The (011) surface of Sr2Zn(SO4)F4 in Pmma was studied in ML-r²SCAN, where its surface formation energy equals 0.52 J/m^2.